Estimates, from a fitted model

For each compound: ML-estimated volume per atom [Å³]; ML-estimated melting point [kelvins]
BaTbAgTe3, 31.8 1400
CoAs2H8C6Br2, 13.79 500
As6Mn2Sn, 19.57 1000
Na6AsNO4, 14.43 1000
TiIn9C4Cl3, 20.4 1100
Nd4Fe(InS5)2, 22.3 1500
BaMnSiSe4, 28.0 1300
PrInS3, 22.5 1400
Tm2CrSn4, 23.0 1300
Ge0.4Si7.6H2Br2O3, 20.0 800
LiZrTiBiS6, 21.1 1200
Tl4SiS4, 26.9 750
K4ZnFeB3F18, 13.84 700
Li2Na9Nb2N7, 14.14 1100
Ho2Ta4S13, 20.9 1600
Sr2TbSbS6, 24.4 1300